1. CrRh2BaH8 (P-3m1): ML-DFT (r2SCAN) ε_2^inter(1.5 eV) 6.6
2. ZnOs5Nb2 (Pbam): ML-DFT (r2SCAN) ε_2^inter(1.5 eV) 33.5
3. Ga3CaAu4Ba2 (P-4m2): ML-DFT (r2SCAN) ε_2^inter(1.5 eV) 21.3
4. SrCa5Zn6 (Cmmm): ML-DFT (r2SCAN) ε_2^inter(1.5 eV) 5.85
5. RhIr2Fe5In2Y6 (P4/nmm): ML-DFT (r2SCAN) ε_2^inter(1.5 eV) 24.3
6. Hf5CS4 (I4/mcm): ML-DFT (r2SCAN) ε_2^inter(1.5 eV) 20.1
7. Ga3ZnSc4 (R-3m): ML-DFT (r2SCAN) ε_2^inter(1.5 eV) 36.1
8. PdAl3Ca12Sr4 (P2/m): ML-DFT (r2SCAN) ε_2^inter(1.5 eV) 14.5
9. VAg2S3 (Pm): ML-DFT (r2SCAN) ε_2^inter(1.5 eV) 7.7
10. Rh6Pt6Cu6Zn7Zr3 (P21/m): ML-DFT (r2SCAN) ε_2^inter(1.5 eV) 29.0
11. Pt3Pd3Zn7MgY2 (Ima2): ML-DFT (r2SCAN) ε_2^inter(1.5 eV) 23.2
12. Au3Hg2Y (P-3m1): ML-DFT (r2SCAN) ε_2^inter(1.5 eV) 23.3